Surrogate-model predictions

- I4/mmm In(110) on Fm-3m Co(111): ML-estimated r²SCAN+rVV10 W_sep 2.29 J m⁻²
- trigonal BaMg2Sb2(0001)/trigonal HfS2(0001) interface: ML-estimated r²SCAN+rVV10 W_sep 0.44 J m⁻²